Surrogate-model predictions

We ran estimated HSE06 hybrid DFT on interstitial Mo diffusion in rutile germanium(IV) oxide (P4₂/mnm) (+3 charge state) and found that its migration barrier is 2.1 eV.
When the Sc-O pair (Sc(Y)–Oᵢ) in cubic yttrium sesquioxide is calculated with ML-predicted HSE06 hybrid DFT (remark: shallow levels aren't counted), the (2+/+) defect level above the top of the valence band is 0.73 eV.
We ran ML-HSE06 hybrid DFT on the In-Cu pair (In(Ga)–Cuᵢ) in beta-gallium sesquioxide (C2/m) and found that its binding energy E_b (neutral defects, isolated defects minus complex) is 0.04 eV.
We ran ML-HSE06 hybrid DFT on the Zr-vacancy pair (Zr(In)–Vac(In)) in zincblende indium monophosphide (F4̄3m) and found that its binding energy E_b (Zr(In)• + Vac(In)′′ -> (Zr(In)–Vac(In))′, isolated defects minus complex) is 0.77 eV.
When the K-Mg pair (K(Mo)–Mg(Mo)) in 2H-moly disulfide is calculated with surrogate HSE06 hybrid DFT, the binding energy E_b (K(Mo)′ + Mg(Mo)′′ -> (K(Mo)–Mg(Mo))′′′, isolated defects minus complex) is 0.86 eV.
When S migration by the vacancy mechanism in ZnTe (F-43m) (zinc-blende, on Te's site, paired with a vacancy of Te, charge +1) is calculated with ML-HSE06 hybrid DFT, the migration barrier is 1.77 eV.
We ran ML-estimated HSE06 hybrid DFT on the Li-Co pair (Li(Zn)–Coᵢ) in wurtzite zinc monoxide (remark: shallow levels aren't counted) and found that its (2+/+) defect level below the bottom of the conduction band is 1.56 eV.
When the K-Be pair (K(Ga)–Beᵢ) in wurtzite gallium mononitride (P6₃mc) is calculated with estimated HSE06 hybrid DFT (remark: shallow levels aren't counted), the (2+/+) defect level below the bottom of the conduction band is 3.18 eV.